Machine-learning estimates, not calculations

ML-r²SCAN+rVV10 gives Nb3Si (110) [P4_2/n]/Ti (10-11) [P6_3/mmc] a separation work of 4.45 J m⁻².
ML-r²SCAN+rVV10 predicts that Ga(010) on LiNbO3(11−20) (lithium niobate structure) (remark: this method failed a lab check: a work of adhesion's change between two substrates) has an ideal work of separation (W_sep) of 0.75 J m⁻².
ML-r²SCAN+rVV10 gives Im-3m Fe(110) on I4/mmm ZrAl3(001) a separation work of 3.85 J m⁻².
ML-r²SCAN+rVV10 gives AlTi4N3 (0001) [P6_3/mmc]/V (111) [Im-3m] a separation work of 4.11 J m⁻².
ML-r²SCAN+rVV10 predicts that BiAlO3 (11-20) [R3c]/RbSmO2 (10-14) [R-3m] has a separation work of 1.21 J m⁻².
ML-r²SCAN+rVV10 predicts that I4/mmm NbGa3(112) on Fm-3m Rb2Te(111) (remark: this method failed a lab check: work of separation) has a separation work of 0.44 J m⁻².
ML-r²SCAN+rVV10 predicts that Fm-3m ZrB12(111) on P-3m1 Ta2C(0001) has a separation work of 7.82 J m⁻².
ML-r²SCAN+rVV10 predicts that PdCu3 (111) [Pm-3m]/Ti8C5 (01-12) [R-3m] has a separation work of 3.09 J m⁻².
ML-r²SCAN+rVV10 gives AlGaAs2 (112) [P-4m2] [zincblende (110)]/AlInAs2 (100) [P-4m2] [zincblende (110)] a separation work of 1.8 J m⁻².
ML-r²SCAN+rVV10 predicts that Im-3m Na(110) on I4/mmm Gd2BiO2(001) has a separation work of 1.42 J m⁻².
ML-r²SCAN+rVV10 gives Mo3Al2C (100) [P4_132]/Pt5Se4 (001) [P2_1/c] a separation work of 2.41 J m⁻².
ML-r²SCAN+rVV10 predicts that MoO2 (100) [P4_2/mnm]/ZrC (100) [Fm-3m] has a separation work of 1.25 J m⁻².